Task: estimate the ML-r2SCAN+U result for FeSc2PtO6 in P1.
Answer: bulk over shear modulus 3.0

Q: What does ML-r2SCAN+rVV10 give for Ca18Al6GeRu2O10 in No. 12?
A: The bulk over shear modulus is 1.6.

Q: What does ML-r2SCAN+rVV10 give for TaTe2Cl3F3 in C2/m?
A: The bulk over shear modulus is 2.3.

Task: estimate the ML-DFT-r2SCAN result for La3O4Sn2Si2 in No. 71.
Answer: bulk over shear modulus 2.0

Q: What does ML-r2SCAN+U give for Ta2Ga4O7(PO4)4 in No. 2?
A: The bulk over shear modulus is 1.7.

Q: What does ML-DFT-r2SCAN give for Ba2Mg4IrPd3Ru in No. 69?
A: The bulk over shear modulus is 2.7.

Task: estimate the ML-DFT-r2SCAN result for Ti3Zn11 in No. 71.
Answer: bulk over shear modulus 2.0

Q: What does ML-r2SCAN+rVV10 give for Tl4Hg4Te3Se3 in Cm?
A: The bulk over shear modulus is 2.4.

Q: What does ML-DFT-r2SCAN give for Zr2Nb3Co2Rh2C3 in No. 194?
A: The bulk over shear modulus is 2.3.

Q: What does ML-DFT-r2SCAN give for Ta4PtC2P in No. 187?
A: The bulk over shear modulus is 2.0.

Task: estimate the ML-r2SCAN+U result for SrSn4O8 in P63/mmc.
Answer: bulk over shear modulus 2.1

Task: estimate the ML-DFT-r2SCAN result for Sr3LaMo2 in C2/m.
Answer: bulk over shear modulus 1.8